Estimated by a model fitted to DFT

surrogate HSE06 gives the nearest-neighbour pair of Fe occupying one Zr site and one Al atom in place of a host Zr atom in monoclinic ZrO2 (remark: shallow levels aren't counted) a transition level above valence band (+2/+1) of 0.34 eV.
ML-HSE06 predicts that Sn replacing an Al atom paired with Y substituting for Al in α-Al2O3 (remark: shallow levels aren't counted) has a position of the -1/-2 level above the VBM of 8.04 eV.